Estimated by a model fitted to DFT

- alpha-quartz SiO2 (P3221), Na occupying one Si site as a nearest neighbour of an extra O atom between lattice sites: estimated HSE06 binding energy associated with Na_Si(-2) + O_i(0) → Na_Si–O_i(-2) 2.19 eV
- polar orthorhombic HfO2, selenium at an oxygen site beside an indium atom occupying a hafnium site: ML-predicted HSE06 complex binding energy with E_F at the conduction band's bottom 0.22 eV
- 3C-SiC (F-43m), Al at a Si site paired with a Pt_C substitution: ML-predicted HSE06 binding energy for Al_Si(-1) + Pt_C(0) → Al_Si–Pt_C(-1) 0.51 eV
- θ-Al2O3, nearest-neighbor pair of an extra, interstitial Co atom and P in place of one O atom: ML-HSE06 binding energy for all-neutral constituents 3.57 eV